A fitted model's guesses for known or invented materials.

- Amm2 CaNb6O16 (010) covered by P-3m1 Sm2O2S (01-11): ML-r2SCAN+rVV10 interface dipole barrier -0.85 eV
- hexagonal RaCl2 (No. 194): ML-DFT-r2SCAN effective mass of conduction electrons within the a–b plane 0.49 mₑ